Estimates, from a fitted model

# ML-estimated α_L [10⁻⁶/K]; ML-estimated bulk modulus [GPa]
hexagonal Al4GeC4 (P6_3mc): 7.2, 167
Cd0.98Au0.02: 30, 48.6
CaFe2S2O: 13, 65
Co0.17Zn0.83O: 5.8, 145
Ti3Si0.48Ge0.52C2: 9, 172
Im-3m Li0.33Mg0.67: 39, 26.4
CsFeGeO4: 11, 45.1
Sr7Fe6Al2O19: 10, 140
SiMo5Br2: 11, 104
cubic ZrW1.2Se0.8O8 (P2_13): -5.9, 77
Mg0.82Fe1.18C0.204O0.636: 13, 135
Li2CeTi2Ge2O11: 9, 116
Li2MgSe4Si: 12, 40.4
Ge3Bi4Te12: 16, 36.4
ScTlAs2Se7: 16, 23.6
Cs3MnH5: 25, 11.4